A fitted model's guesses (not simulated directly).

ML-r2SCAN+rVV10 predicts that orthorhombic Pd3Te2(110)/tetragonal Cu2ZnGeS4(110) (remark: this method failed a lab check) has a work of interfacial separation of 0.97 J/m2.